Source of all values: a machine-learned model estimating the named method's output, not calculations or measurements. Some random noise has been added.

Entry for the TiAl(101)/Al-ended V2AlC(0001) (211 MAX structure) boundary decorated with H at 3.0 atoms per nm² (remark: this method has passed no lab check, and failed one on pairs that react): ML-predicted r2SCAN+rVV10 relaxed adhesion energy (work per area to split the interface, minimized over which surface keeps the impurity) = about 2.59 J/m².
What does ML-predicted r2SCAN give for the segregation energy per dopant atom of interstitial Sc placed at the YGe-on-SiGe(001) interface (remark: an idealized interface)? -2.0 eV.
As for a defect pair in α-quartz SiO2 with interstitial Ag next to the Ag interstitial, the binding energy (neutral pair relative to its separate neutral parts, positive if bound) with ML-predicted HSE06 comes out at 0.5 eV.
[ML-predicted HSE06] The defect binding energy (pair and separate parts all uncharged, positive means bound) for a complex of the Zr_i defect and Zr on the Ge sublattice at nearest-neighbour separation in Ge (Fd-3m) is 1.67 eV.
Property: association energy (energy released on pairing, with all species neutral); system: the Zn_Mo substitutional defect next to C on the S sublattice in monolayer MoS2; ML-predicted HSE06 value: 1.70 eV.
At the ML-predicted HSE06 level, the defect-pair binding energy (all species neutral, positive for attraction) for the 1NN complex of the N interstitial with Bi at a site normally held by Si in SiGe, ordered as zinc blende (the real alloy is random) is 0.7 eV.
